These notes report only estimates from a machine-learned model of what the named methods would give, not calculations or measurements. Some random noise has been added.

The surrogate hybrid DFT (HSE06) prediction for the E_bind for neutral defects (positive = bound) of the complex formed by an interstitial scandium atom and a substitutional chromium atom (Sc_i–Cr_Si) in diamond cubic silicon (Fd-3m, #227) is 2.18 eV.
Evaluating the relaxed adhesion energy (work per area to split the interface, minimized over which surface keeps the impurity) for a film of Sn(100) on fluorite-type CaF₂(111) with manganese at 11.4 atoms per nm² at the interface (remark: not checked against measurements) with surrogate DFT (r2SCAN) gives 0.26 J/m^2.
The segregation energy per dopant atom obtained with surrogate DFT (r2SCAN) for antimony on the Si sublattice at the boundary between Si(111) and a film of YGa₆ (relaxed from COD 1523759) (remark: an idealized interface) is -1.15 eV.
For Br_Ge-B_Ge in zinc-blende SiGe (F-43m, ordered mixed crystal), surrogate hybrid DFT (HSE06) gives the E_bind (positive if bound) for neutral pair from neutral constituents as about 1.2 eV.
Applied to one molybdenum atom in an interstitial position at the plane of contact between V₃Sn and Si(111) (remark: an idealized interface), surrogate DFT (r2SCAN) gives the segregation energy per atom (most stable interface position minus a position inside the semiconductor) as -2.2 eV.
Estimated interstitial-to-cluster binding energy for diamond cubic Si (Fd-3m, #227) containing one cobalt atom in an interstitial position attached to the dopant-decorated vacancy SV (remark: all defects neutral) (surrogate hybrid DFT (HSE06)): 3.4 eV.
Surrogate hybrid DFT (HSE06) binding energy (drop in energy from two distant neutral defects to one neutral pair) for the nearest-neighbour pair of an extra gold atom on the monolayer and one nitrogen atom adsorbed on the sheet in ML MoSe₂: about -0.09 eV.
With exchange and correlation described by surrogate DFT (r2SCAN), the interfacial segregation energy (energy at the preferred interface site, taking the semiconductor interior as zero) for one ruthenium atom in an interstitial position in the interfacial region of ErZn₁₂ (relaxed from COD 1524775)/SiGe(110) (remark: an idealized interface) is about -2.3 eV.
Checked the surrogate hybrid DFT (HSE06) trapping energy (energy released when the neutral cluster binds one more neutral interstitial) for diamond-cubic Ge (Fd-3m) containing an interstitial gold atom attached to a vacancy with three Te on neighbouring lattice sites and got about 2.2 eV.
Surrogate hybrid DFT (HSE06) | the (Mnᵢ + Oᵢ) complex in zinc-blende GeSi (F-43m, ordered alloy) | binding energy (positive if they attract) (between neutral defects) | about 0.43 eV
Note that the surrogate r²SCAN+rVV10 relaxed interfacial work of separation for Au(111) in contact with Pt-terminated delafossite-type PtCoO₂(0001) across an interface containing 12.5 atoms of silicon per square nanometre (remark: this method has passed no lab check, and failed one on pairs that react) is 2.3 J/m^2.
The surrogate hybrid DFT (HSE06) prediction for the capture energy (drop in energy on adding one neutral interstitial to the neutral cluster) of a dopant-vacancy complex of composition Sn2V in diamond-cubic germanium with nitrogen at an interstitial site attached is 3.10 eV.
System: the TaSi₂/Ge(111) heterointerface hosting the Mo_i defect (remark: an idealized interface); functional: surrogate DFT (r2SCAN); segregation energy (final minus initial energy as the dopant leaves the semiconductor interior for the best interface site): -3.32 eV.
Going by surrogate hybrid DFT (HSE06), the Eb (neutral defects, energy cost of separating the pair) for interstitial C next to interstitial Cu in rutile GeO2 (P42/mnm) should be 0.9 eV.
